## Ca2BaTe3 (P-3m1, no. 164)
ML-r2SCAN+rVV10 results
electron effective mass m*: 0.39 m_e